ZrGe–CdSe(10-10) interface | ML-r2SCAN meta-GGA | interfacial energy γ -0.03 J m⁻²
SrVO3–Ga2AsP(001) interface | ML-r2SCAN meta-GGA | interfacial energy γ -0.20 J m⁻²
Mo8P5–Si(001) interface, with interfacial Hf | ML-r2SCAN meta-GGA | interfacial energy γ 0.88 J m⁻²
Ni2Ga3 on 6H-SiC(000-1) | ML-r2SCAN meta-GGA | interfacial energy γ 1.89 J m⁻²
Y3Si5 on InGaP2(001) | ML-r2SCAN meta-GGA | interfacial energy γ -0.23 J m⁻²
TaNi3 on ZnS(110) | ML-r2SCAN meta-GGA | interfacial energy γ 1.34 J m⁻²
Pd5In3–Si(001) interface | ML-r2SCAN meta-GGA | interfacial energy γ 0.38 J m⁻²
VB2–Ga2AsP(001) interface | ML-r2SCAN meta-GGA | interfacial energy γ 1.74 J m⁻²
VNi2Ga on Ga2AsP(110) | ML-r2SCAN meta-GGA | interfacial energy γ 0.76 J m⁻²
PdTe–BAs(001) interface | ML-r2SCAN meta-GGA | interfacial energy γ 0.51 J m⁻²
V2AlC–O-terminated diamond(111) interface | ML-r2SCAN meta-GGA | interfacial energy γ -5.63 J m⁻²
Hf2Ga3–diamond(111) interface | ML-r2SCAN meta-GGA | interfacial energy γ 3.06 J m⁻²
HfGa2 on CdZnTe2(110) | ML-r2SCAN meta-GGA | interfacial energy γ 0.91 J m⁻²
Zr3In–diamond(110) interface | ML-r2SCAN meta-GGA | interfacial energy γ 2.66 J m⁻²
NbN–AlSb(001) interface | ML-r2SCAN meta-GGA | interfacial energy γ -0.04 J m⁻²
Ti3SiC2–AlGaN2(10-10) interface | ML-r2SCAN meta-GGA | interfacial energy γ -1.11 J m⁻²
La3In–c-BN(110) interface | ML-r2SCAN meta-GGA | interfacial energy γ 2.27 J m⁻²
PdCu on 6H-SiC(0001) | ML-r2SCAN meta-GGA | interfacial energy γ 0.86 J m⁻²
Ca on AlGaN2(10-10) | ML-r2SCAN meta-GGA | interfacial energy γ -0.27 J m⁻²
RuB2–ZnO(0001) interface | ML-r2SCAN meta-GGA | interfacial energy γ 0.57 J m⁻²
Sc3CoC4–H-terminated diamond(111) interface | ML-r2SCAN meta-GGA | interfacial energy γ 0.41 J m⁻²
ScIr–InGaP2(001) interface | ML-r2SCAN meta-GGA | interfacial energy γ 0.27 J m⁻²
TiPt3–GaP(001) interface | ML-r2SCAN meta-GGA | interfacial energy γ 0.78 J m⁻²
V3B2–diamond(001) interface | ML-r2SCAN meta-GGA | interfacial energy γ 4.10 J m⁻²